Q: What does ML-r2SCAN+rVV10 give for YAgOSe (space group Pmma)?
A: The electron mass parallel to the c-axis is 0.3 m0.

Q: What does ML-r2SCAN+rVV10 give for MnSrBeS$_{3}$ (space group C2/m)?
A: The electron mass parallel to the c-axis is 0.9 m0.

Q: What does ML-r2SCAN+rVV10 give for NbNa$_{3}$Cs$_{4}$TeSe$_{5}$ (space group P4/mmm)?
A: The electron mass parallel to the c-axis is 1.3 m0.

Task: estimate the ML-r2SCAN+rVV10 result for AuInS2 (space group P42/m).
Answer: electron mass parallel to the c-axis 0.6 m0

Q: What does ML-r2SCAN give for Ag$_{5}$PO$_{4}$Se (space group P4/nmm)?
A: The electron mass parallel to the c-axis is 0.28 m0.

Q: What does ML-r2SCAN give for IrScO$_{4}$ (space group P2$_{1}$/c)?
A: The electron mass parallel to the c-axis is 1.4 m0.

Task: estimate the ML-r2SCAN result for AlLiK$_{2}$P$_{2}$ (space group Ibam).
Answer: electron mass parallel to the c-axis 0.5 m0

Task: estimate the ML-r2SCAN+U result for PbVO(AsO4) (space group P212121).
Answer: electron mass parallel to the c-axis 8 m0

Q: What does ML-r2SCAN+U give for Sr2La2Mn4O11 (space group Cmmm)?
A: The electron mass parallel to the c-axis is 0.9 m0.

Q: What does ML-r2SCAN+rVV10 give for BaGdAgS3 (space group C2/m)?
A: The electron mass parallel to the c-axis is 0.5 m0.

Q: What does ML-r2SCAN give for ordered Hg$_{0.5}$Zn$_{0.5}$S (space group P3m1)?
A: The electron mass parallel to the c-axis is 0.14 m0.

Q: What does ML-r2SCAN give for Ba7CaGe8O24 (space group Cmm2)?
A: The electron mass parallel to the c-axis is 0.5 m0.

Q: What does ML-r2SCAN+U+rVV10 give for PdF4 (space group Cmce)?
A: The electron mass parallel to the c-axis is 1.6 m0.

Task: estimate the ML-r2SCAN result for AuSbP$_{2}$O$_{8}$ (space group C2/m).
Answer: electron mass parallel to the c-axis 0.8 m0

Task: estimate the ML-r2SCAN+rVV10 result for InGa2AlSb4 (space group I-42m).
Answer: electron mass parallel to the c-axis 0.08 m0

Q: What does ML-r2SCAN+rVV10 give for BiCa$_{2}$Sr$_{2}$PO (space group I4mm)?
A: The electron mass parallel to the c-axis is 1.2 m0.